Estimates, from a fitted model

# ML-estimated Debye temperature θ_D [kelvins]; ML-estimated coefficient of thermal conductivity [W/m·K]; ML-estimated enthalpy of formation ΔH_f [eV atom⁻¹]; ML-estimated H_V [GPa]
Mn₀.₇V₀.₃H₇PC₃O₅N: 360 2.17 -0.96 2.49
NdCo4Ge4: 395 15.4 -0.45 7.4
CrI₆: 106 0.76 -0.27 0.77
YGa5Si: 323 25.6 -0.35 4.26
Ni0.0605Cr1.1495Te2: 203 1.89 -0.37 2.62
SbPCo₅: 367 6.4 -0.25 6.6
BaCo₂N₂: 355 9.2 -0.46 6.7
Hf2.25Ni2Sn0.75: 305 11.4 -0.57 11.2
KCoSb: 185 4.39 -0.24 2.56
Rb₄Mg₃Pt₂Cl₁₈: 173 0.84 -1.64 1.17
CsCSP: 134 1.33 -0.39 1.42
TmPdGa: 231 16.8 -0.93 4.62
V2Se: 389 6.9 -0.57 5.0
Y₀.₉₃Sc₀.₀₇MnSi: 400 3.78 -0.65 6.4
PrSi₈Ni₂Mo₃: 526 9.8 -0.50 9.7
TmAuF₄: 226 1.49 -3.02 2.61
LuPbAg₄: 178 25.0 -0.21 1.80
NaPtSi₃: 338 23.5 -0.37 5.9
Re7Pd3: 414 50.0 -0.09 6.1
ZnSb₄: 204 2.28 -0.05 2.39
LuPdAu: 216 49.2 -0.87 2.90
SmO13: 242 1.31 -0.49 1.95
AgFeF3: 303 1.87 -1.95 1.75
Zn3Fe4Si3SeO12: 437 2.68 -2.17 6.0
NiSnPt₂: 284 15.0 -0.46 3.39
Ag₃As: 195 20.9 0.03 1.52
Nd2InRu: 188 10.5 -0.47 2.61
K₃ZnO (Pm-3m, No. 221): 206 3.45 -0.78 1.31
Ta₃Bi: 228 5.5 -0.01 4.82
BaCu2SnTe2Se2: 196 0.77 -0.74 1.93
VFeNiGe: 313 6.9 -0.28 5.6
CrSCl: 296 6.5 -1.16 2.86